Estimates for ideal, clean interfaces

[ML-r²SCAN+rVV10] R-3m Pt2Te3(0001) on Fm-3m VN(100): work of separation = 0.73 J/m²
[ML-r²SCAN+rVV10] t-ZrO₂ (100)/argon (100): work of separation = 0.17 J/m²
[ML-r²SCAN+rVV10] P-421c Pd4S(110) on I4/mcm Ta2B(101): work of separation = 5.23 J/m²
[ML-r²SCAN+rVV10] LiPd (10-10)/scandium diboride (10-11): work of separation = 2.91 J/m²
[ML-r²SCAN+rVV10] titanium (10-11)/lithium (110): work of separation = 1.91 J/m²
[ML-r²SCAN+rVV10] ScNi₂ (111)/CaAg (010): work of separation = 2.44 J/m²
[ML-r²SCAN+rVV10] YPd₃ (110)/Sr₂SnS₄ (010) (remark: this method failed a lab check: work of separation): work of separation = 1.28 J/m²
[ML-r²SCAN+rVV10] VTc (100)/zinc telluride (110) (remark: this method failed a lab check: work of separation): work of separation = 2.26 J/m²
[ML-r²SCAN+rVV10] AuZn (110)/AlInP₂ (100) [zincblende (110)] (remark: this method failed a lab check: work of separation): work of separation = 1.59 J/m²
[ML-r²SCAN+rVV10] cubic carbon (111)/lithium nitride (11-20): work of separation = 2.68 J/m²
[ML-r²SCAN+rVV10] YGe₃ (010)/neodymium monotelluride (100): work of separation = 1.57 J/m²
[ML-r²SCAN+rVV10] PtSn (10-10)/tantalum digermanide (10-10): work of separation = 2.06 J/m²